Estimates for ideal, clean interfaces

With surrogate r²SCAN+rVV10, we obtain for the YAg(100) [Pm-3m]/Sr₂TiO₄(001) [I4/mmm] interface (remark: this method failed a lab check: work of separation) a work of separation of 1.61 J/m².
With surrogate r²SCAN+rVV10, we obtain for Ce(111)/V-terminated A15-type V₃Si(111) (remark: this method has passed no lab check, and failed one on pairs that react) a work of separation of 3.19 J/m².
Calculations on the Pd₃Sn(100) [Pm-3m]/Ir(100) [Fm-3m] interface with surrogate r²SCAN+rVV10 yield a work of separation of 4.25 J/m².
Calculations on the MoC(10-11) [P-6m2]/CdTe(110) [F-43m] interface with surrogate r²SCAN+rVV10 (remark: this method failed a lab check: work of separation) yield a work of separation of 1.43 J/m².
With surrogate r²SCAN+rVV10, we obtain for the ZnGa₂O₄(110) [Fd-3m]/Rh₂S₃(001) [Pbcn] interface a work of separation of 1.36 J/m².
With surrogate r²SCAN+rVV10, we obtain for Im-3m Cr(100) on P4mm PbTiO3(210) (remark: this method failed a lab check: work of separation) a work of separation of 2.53 J/m².
Calculations on the NbPd₃(112) [I4/mmm]/TaS₂(0001) [P6₃/mmc] interface with surrogate r²SCAN+rVV10 yield a work of separation of 2.02 J/m².
Calculations on the PdTe(0001) [P6₃/mmc]/Nb₅Ge₃(110) [I4/mcm] interface with surrogate r²SCAN+rVV10 yield a work of separation of 3.29 J/m².
With surrogate r²SCAN+rVV10, we obtain for the ZnSb₂O₆(101) [P4₂/mnm]/Ag₄SiO₄(110) [P4₂/n] interface a work of separation of 1.29 J/m².
With surrogate r²SCAN+rVV10, we obtain for the NbRh₃(111) [Pm-3m]/PdTe₂(0001) [P-3m1] interface a work of separation of 2.41 J/m².
Calculations on P-6m2 ZrTe(10-11) on P63/mmc WB2(0001) with surrogate r²SCAN+rVV10 yield a work of separation of 3.55 J/m².
Calculations on the Ti₂AlN(0001) [P6₃/mmc]/Ir(111) [Fm-3m] interface with surrogate r²SCAN+rVV10 yield a work of separation of 6.39 J/m².
With surrogate r²SCAN+rVV10, we obtain for the LiC(101) [Immm]/YF₃(101) [Pnma] interface a work of separation of 0.48 J/m².
Calculations on the TiAl(001) [P4/mmm]/GaAs(110) [F-43m] interface with surrogate r²SCAN+rVV10 (remark: this method failed a lab check: work of separation) yield a work of separation of 3.17 J/m².
Calculations on Cmcm ZrTe5(010) on R-3m RbHoS2(11-20) with surrogate r²SCAN+rVV10 (remark: this method failed a lab check: work of separation) yield a work of separation of 0.3 J/m².
With surrogate r²SCAN+rVV10, we obtain for Fm-3m Co2MnSi(110) on I-42d MgSiAs2(110) (remark: this method failed a lab check: work of separation) a work of separation of 1.95 J/m².